{"compound": "tetragonal HgDy4(110) slab", "space_group": "I4/mmm, #139", "method": "ML-r²SCAN", "surface energy [J m⁻²]": 1.00}
{"compound": "monoclinic Ga7InSr12N16", "space_group": "C2/c, #15", "method": "ML-HSE", "estimated band gap Eg [eV]": 2.54}
{"compound": "orthorhombic InZn2Ni", "space_group": "Cmcm, #63", "method": "ML-r²SCAN", "ωp [eV]": 5.83}
{"compound": "monoclinic FeLiF4", "space_group": "P21/c, #14", "method": "ML-r2SCAN+U", "me* [m₀]": 40}
{"compound": "rhombohedral Pd11Fe6Al11", "space_group": "R3, #146", "method": "ML-r2SCAN, quasi-harmonic to first order", "mean linear thermal expansion coefficient at 300 K from r2SCAN [×10⁻⁶ K⁻¹]": 11.7}
{"compound": "trigonal SbSiS3", "space_group": "P-31m, #162", "method": "ML-r²SCAN", "r2SCAN high-frequency relative permittivity": 8.6}
{"compound": "triclinic AuInICl4", "space_group": "P-1, #2", "method": "ML-r2SCAN+rVV10", "me* [m₀]": 4.1}
{"compound": "a-Si-Zr-B-P-O (cation ratio Si:Zr:B:P = 70:14:10:6)", "method": "ML-r2SCAN with HSE06's shift", "remark": "a learned potential made the glass; this method failed a lab check", "estimated Tauc gap [eV]": 6.16}
{"compound": "amorphous Sc41As38Sr21 oxide", "method": "an ML model of a learned potential", "density [g/cc]": 4.01}
{"compound": "monoclinic Cd9Ca4Sr3O16", "space_group": "C2, #5", "method": "ML-r2SCAN+rVV10", "remark": "without LO-TO splitting", "maximum zone-center phonon frequency (no LO-TO splitting) [cm⁻¹]": 519}
{"compound": "tetragonal C5H12O4", "space_group": "I-4, #82", "method": "ML-HSE", "estimated band gap Eg [eV]": 7.20}
{"compound": "Ni with Tl in solid solution (750 K)", "method": "ML-r²SCAN", "Gibbs free energy of grain boundary segregation [eV]": -0.97}
{"compound": "LaMn4Pd3O15", "space_group": "I-4", "method": "ML-r2SCAN+U", "incompressibility [GPa]": 163}
{"compound": "MoSSe monolayer (Se side down) contacted by TiTe2", "method": "ML-r2SCAN+rVV10 with HSE06 band edges", "remark": "this method failed a lab check", "n-SBH [eV]": 1.32}
{"compound": "C4H14Ga2N2Se5", "space_group": "C2/c", "method": "ML-HSE", "estimated band gap Eg [eV]": 3.01}
{"compound": "orthorhombic VBiCd2O6(130) slab", "space_group": "Cmc21, #36", "method": "ML-r²SCAN", "ionization energy [eV]": 6.12}